{"compound": "In0.625Ga0.375As0.375P0.625/In0.3125Al0.125Ga0.5625P on InP(110)", "method": "ML-HSE06 + SOC", "remark": "this method failed a lab check", "VBO (In₀.₆₂₅Ga₀.₃₇₅As₀.₃₇₅P₀.₆₂₅ − In₀.₃₁₂₅Al₀.₁₂₅Ga₀.₅₆₂₅P) [eV]": 0.07}
{"compound": "GaP–AlGaAs (Al fraction 0.5) heterointerface (substrate: Ge(110))", "method": "ML-HSE06 + SOC", "remark": "this method failed a lab check", "VBO (GaP − Al₀.₅Ga₀.₅As) [eV]": -0.05}
{"compound": "Hg0.375Cd0.625Se0.5625Te0.4375/MgTe on CdTe(001)", "method": "ML-HSE06 + SOC", "remark": "this method failed a lab check", "VBO (Hg₀.₃₇₅Cd₀.₆₂₅Se₀.₅₆₂₅Te₀.₄₃₇₅ − MgTe) [eV]": 0.64}
{"compound": "Si–Si₀.₄₆₈₇₅Ge₀.₄₀₆₂₅Sn₀.₁₂₅ heterointerface (substrate: Ge(001))", "method": "ML-HSE06 + SOC", "remark": "this method failed a lab check", "VBO (Si − Si₀.₄₆₈₇₅Ge₀.₄₀₆₂₅Sn₀.₁₂₅) [eV]": -0.32}